Calculated results with some random noise added

Q: What does approximate HSE06 give for arsenic hopping between interstitial positions in LiTaO$_{3}$ [R3c] (rhombohedral, 5+ charge state) (remark: The lowest form's or the saddle's largest moves, in the smaller cell and then in HSE06, add up to over 0.8 Å, so HSE06's value is less sure)?
A: The migration barrier for 3D percolation is 2.85 eV.

Q: What does approximate r²SCAN give for hydrogen hopping between interstitial positions in HfO$_{2}$ [P2$_{1}$/c] (monoclinic, 1- charge state) (remark: The r2SCAN search in the smaller supercell gave a path whose top lies 0.5 eV above this path's highest saddle in that same cell)?
A: The migration barrier in the (1 0 0) plane is 1.34 eV.